Estimated by a model fitted to DFT

Calculations on a beryllium–yttrium defect pair (BeHf–YHf) in monoclinic HfO2 with ML-predicted HSE06 yield a binding energy (positive if they attract) (between neutral defects) of 1.48 eV. Calculations on Au on C's site next to P on C's site in 4H-SiC (P63mc) with ML-estimated HSE06 yield a binding energy (positive if they attract) (Au_C(-2) + P_C(+1) → Au_C–P_C(-1)) of 0.85 eV.